Approximate values from a learned model for known or invented materials (not calculations)

CaNb2O4 (010) on SiS2 (100) by ML-r2SCAN+rVV10 with HSE06 band edges → valence band offset of the film with respect to the substrate 3.38 eV
BiGa3Te6 (No. 8) by ML-r2SCAN and r2SCAN+rVV10 → optical dielectric constant 12.2
Mn3SnPd2F14 (No. 136) by ML-r2SCAN+U → B0 86 GPa
Ba5Ca (P4/mmm) by ML-r2SCAN meta-GGA → formation energy per atom 0.01 eV/atom
amorphous B2O3/Nb2O5-doped SiO2 (8.3 mol% B2O3 and 2.8 mol% Nb2O5) by ML-r2SCAN+rVV10 (remark: a learned potential made the glass) → material density 2.27 g/cc
ordered YIn3Te1.5Se4.5 (No. 57) by ML-G0W0 with spin-orbit coupling → estimated band gap 1.69 eV
BaSr2O4 (No. 3) by ML-r2SCAN meta-GGA → estimated band gap 3.17 eV
(100) AsTe surface (No. 225) by ML-r2SCAN meta-GGA → work function Φ 4.43 eV